Formula	Space group	Case	Theory	Remark	Result
Mg4P6N12O	I-43m, cubic	O self-interstitial (O_i)	ML-hybrid DFT (HSE06)	further charges may be stable	(+1/0) level relative to the valence band maximum 0.7 eV
Al0.375Ga0.625As0.6875P0.3125/In0.75Ga0.25As0.3125P0.6875 on In0.375Al0.625As(001)	-	-	ML-HSE06+SOC	this method failed a lab check	valence band offset (first layer relative to the second layer) 0.1 eV
amorphous Nb44Ti35Ta21 oxide	-	-	ML-r2SCAN+rVV10	a learned potential made the glass	E-modulus 87 GPa
Ti4P3 deposited on AlGaN2 (10-10)	-	-	ML-DFT (r2SCAN)	-	specific interfacial energy 1.0 J m-2